Estimates only: a machine-learned model predicted what each named method would give, and no value below is a calculation or measurement. Some random noise has been added.

Within estimated HSE06 hybrid DFT, the binding energy (positive if they attract) (between neutral defects) for In on Si's site next to Zr on Ge's site in zinc-blende SiGe (F-43m, an ordered alloy) comes to -0.1 eV.
Within estimated HSE06 hybrid DFT, the binding energy (isolated defects minus complex) for neutral pair from neutral constituents for Fe on Ge's site next to interstitial B in zinc-blende SiGe (F-43m, an ordered alloy) comes to about 2.6 eV.
Within estimated HSE06 hybrid DFT, the binding energy (positive if they attract) (between neutral defects) for the Cr_i-O_Ge complex in zinc-blende Si0.5Ge0.5 (compositionally ordered alloy) comes to 1.9 eV.
Estimated HSE06 hybrid DFT puts the E_b (neutral pair from neutral constituents, energy cost of separating the pair) for a Cu_Ge-Li_i pair in zincblende Si0.5Ge0.5 (alloy in an ordered configuration) at 1.4 eV.
What does estimated HSE06 hybrid DFT give for the total binding energy (energy released on assembling the neutral cluster from isolated neutral defects) of the dopant-decorated vacancy C3BiV in Ge? 2.50 eV.
Estimated HSE06 hybrid DFT predicts the pairing energy (energy released on pairing) for neutral defects for the bromine-cobalt pair (Br_Si–Co_i) in diamond cubic elemental silicon (Fd-3m) to be 1.99 eV.
Estimated HSE06 hybrid DFT puts the interstitial trapping energy (energy before capture minus energy after, neutral charge states throughout) for interstitial Co held at a vacancy whose nearest neighbours include three Zn in diamond-cubic germanium (Fd-3m) at 1.9 eV.
In this work, the neutral-interstitial binding energy for a monovacancy with two Zn substituted in its first shell in silicon (Si) with interstitial H attached at the estimated HSE06 hybrid DFT level is 2.4 eV.
Estimated HSE06 hybrid DFT predicts the binding energy for neutral pair from neutral constituents (energy released on pairing) for a complex of Sc in an interstitial position and Co incorporated on the Ge sublattice in zinc blende Si₀.₅Ge₀.₅ (F4̄3m, ordered alloy phase) to be about 2.3 eV.
The capture energy (drop in energy on adding one neutral interstitial to the neutral cluster) for an extra F atom between lattice sites added to the AsV cluster in silicon, according to estimated HSE06 hybrid DFT, is 3.0 eV.
Within the estimated HSE06 hybrid DFT approximation, the binding energy for neutral defects (positive means attraction) for a defect pair of fluorine at a substitutional site and antimony at a substitutional site (F_{Ge}–Sb_{Ge}) in Ge takes the value 0.8 eV.
Evaluating the interstitial trapping energy (energy before capture minus energy after, neutral charge states throughout) for the complex formed when the Ti_i defect joins the vacancy-centred In4V cluster in elemental silicon with estimated HSE06 hybrid DFT gives 1.09 eV.
Estimated HSE06 hybrid DFT puts the binding energy (positive if they attract) (between neutral defects) for substitutional Te next to Pt in an interstitial position in silicon-I at about 0.9 eV.
Question: For beryllium replacing silicon complexed with zirconium at an interstitial site in zinc blende SiGe (alloy with ordered site occupancy), what is the binding energy of the complex (neutral defects, isolated defects minus complex) in estimated HSE06 hybrid DFT? Answer: 2.2 eV.
